orthorhombic Ga₄IrLa₂Pt₃ (#25) by ML-DFT-r2SCAN → universal anisotropy index (5G_V/GR + KV/KR − 6) 0.34
orthorhombic F₇MgRbSr (#63) by ML-DFT-r2SCAN → universal anisotropy index (5G_V/GR + KV/KR − 6) 2.15
tetragonal AlIrPdTi (#119) by ML-DFT-r2SCAN → universal anisotropy index (5G_V/GR + KV/KR − 6) 1.17
Cr2CuMo8 (P1) by ML-DFT-r2SCAN → universal anisotropy index (5G_V/GR + KV/KR − 6) 0.245
Sr2Mg3O (P4/mmm) by ML-DFT-r2SCAN → universal anisotropy index (5G_V/GR + KV/KR − 6) 1.76
rhombohedral I₆InRb₂Y (#146) by ML-r2SCAN+rVV10 → universal anisotropy index (5G_V/GR + KV/KR − 6) 1.39
CuGa3As2Te2 (P-4m2) by ML-r2SCAN+rVV10 → universal anisotropy index (5G_V/GR + KV/KR − 6) 0.57
Nb5Zr4Ir (P4/mmm) by ML-DFT-r2SCAN → universal anisotropy index (5G_V/GR + KV/KR − 6) 0.47
tetragonal CaIrTa (#129) by ML-DFT-r2SCAN → universal anisotropy index (5G_V/GR + KV/KR − 6) 0.72
rhombohedral Cs₃H₉Ho₂ (#167) by ML-r2SCAN+rVV10 → universal anisotropy index (5G_V/GR + KV/KR − 6) 0.77
tetragonal InNi₂SiSr (#129) by ML-DFT-r2SCAN → universal anisotropy index (5G_V/GR + KV/KR − 6) 0.57
triclinic C₁₇H₁₇N₃O₃ (#2) by ML-r2SCAN+rVV10 → universal anisotropy index (5G_V/GR + KV/KR − 6) 5.0
Sc4Nb3W13C19 (R-3m) by ML-DFT-r2SCAN → universal anisotropy index (5G_V/GR + KV/KR − 6) 0.077
rhombohedral zirconium tin carbide (#160) by ML-DFT-r2SCAN → universal anisotropy index (5G_V/GR + KV/KR − 6) 0.045
rhombohedral NaO₂Rh (#166) by ML-DFT-r2SCAN → universal anisotropy index (5G_V/GR + KV/KR − 6) 0.74
orthorhombic BeGe₂La₂NiSb₂ (#65) by ML-r2SCAN+rVV10 → universal anisotropy index (5G_V/GR + KV/KR − 6) 0.42